Output of a DFT surrogate:

With ML-r2SCAN+rVV10, we obtain for single-layer Bi2Se3 supported on Cu (100) a unrelaxed work of separation of 1.52 J/m². Calculations on single-layer HfSe2 supported on Y (10-10) with ML-r2SCAN+rVV10 yield a unrelaxed work of separation of 2.08 J/m².